Surrogate-model predictions

Within estimated r2SCAN+rVV10, a SrCaGe(101) [Pnma]/silver gallium sulfide (110) [I-42d] stack is found to have a work of interfacial separation of 1.5 J m⁻².

Within estimated r2SCAN+rVV10, P21/m In6S7(001) on I4/mmm BaO2(001) is found to have a work of interfacial separation of 0.4 J m⁻².

a nickel monoboride (010) [Cmcm]/Sr<sub>3</sub>Sn<sub>2</sub>O<sub>7</sub>(100) [Cmcm] stack was studied in estimated r2SCAN+rVV10 (remark: this method failed a lab check: work of separation), where its work of interfacial separation equals 0.8 J m⁻².

Within estimated r2SCAN+rVV10, Fd-3m LaPt2(111) on Im-3m Nb(111) is found to have a work of interfacial separation of 3 J m⁻².

Within estimated r2SCAN+rVV10, Mo(110) on Si2N2O(010) (sinoite structure) (remark: this method failed its lab check) is found to have a work of separation (WoS) of 2.7 J m⁻².

Within estimated r2SCAN+rVV10, a Co<sub>2</sub>FeGa(111) [Fm-3m]/cesium hexafluorogermanate (111) [Fm-3m] stack (remark: this method failed a lab check: work of separation) is found to have a work of interfacial separation of 0.3 J m⁻².

Within estimated r2SCAN+rVV10, an iridium oxide (100) [P4<sub>2</sub>/mnm]/niobium monoboride (001) [Cmcm] stack is found to have a work of interfacial separation of 5 J m⁻².

a LaZn<sub>5</sub>(10-10) [P6/mmm]/Ta<sub>3</sub>B<sub>2</sub>(111) [P4/mbm] stack was studied in estimated r2SCAN+rVV10, where its work of interfacial separation equals 3.9 J m⁻².